ML-r2SCAN meta-GGA predicts that Al₃₅As₉P₂₇H₃ (P4/n) has an electron band mass of 0.49 m₀.
ML-r2SCAN meta-GGA gives Ag₂InGaSe₄ (Pnna) an electron band mass of 0.117 m₀.
ML-r²SCAN+U+rVV10 gives Rb₃Tl₃MnBr₈ (R3̄m) an electron band mass of 0.58 m₀.
ML-r²SCAN+U gives Ti4SbCS2O17 (P21/c) an electron band mass of 10.2 m₀.
ML-r²SCAN+rVV10 gives Cs₂TcOF₅ (I4mm) an electron band mass of 18.9 m₀.
ML-r²SCAN+U gives PbInF₃ (I4/mcm) an electron band mass of 0.50 m₀.
ML-r2SCAN meta-GGA gives Sc₃Al₅O₁₂ (R3̄) an electron band mass of 5.6 m₀.
ML-r²SCAN+U predicts that MnY₂(HAsO₄)(AsO₄)(OH)·H₂O (P2₁/c) has an electron band mass of 0.54 m₀.
ML-r²SCAN+U+rVV10 predicts that MoBr₂Cl₃ (P1̄) has an electron band mass of 2.9 m₀.
ML-r²SCAN+rVV10 predicts that C7H7Br (P21) has an electron band mass of 3.7 m₀.
ML-r²SCAN+U gives Sr₂LaFeO₆ (Fm3̄m) an electron band mass of 1.09 m₀.
ML-r²SCAN+rVV10 gives Pb₂Bi₂Te₄S (P1̄) an electron band mass of 0.198 m₀.
ML-r²SCAN+rVV10 predicts that CdTe₄As₄Se₄ (Cm) has an electron band mass of 0.199 m₀.
ML-r²SCAN+rVV10 gives C12H12SiCl2B (P21) an electron band mass of 5.4 m₀.
ML-r²SCAN+rVV10 gives Ba3In2As4 (Pnnm) an electron band mass of 0.155 m₀.
ML-r²SCAN, without spin-orbit coupling, over all directions predicts that K₆CdP₂Te (P1̄) has an electron band mass of 0.29 m₀.